# Neural-network predictions for possibly hypothetical materials (not calculations)

According to ML-r2SCAN, Ca₃YGe₄ (C2/m, no. 12) has an estimated Eg of 0.00 eV.
At the ML-r2SCAN level, Al2B (C2/m) shows an estimated Eg of 0.00 eV.
At the ML-r2SCAN level, Co₃Ni₅Pt (Pbcm, no. 57) shows an estimated Eg of 0.00 eV.
According to ML-r2SCAN+rVV10, HfZrRh₄S₁₀ (I4₁/amd, no. 141) has an estimated Eg of 0.68 eV.